Using Fe0.89Hf0.11F3.3? Its ML-estimated bulk modulus B is 25 GPa.
-- ML-estimated characteristic Debye temperature of NaGaGe is 160 K
Hint: Au0.3Rh0.7 has an ML-estimated elastic modulus E of 239 GPa.
Parameter used for tetragonal Zn2.7Cd0.3As2 (I41/acd, #142) — ML-estimated static dielectric constant: 19.9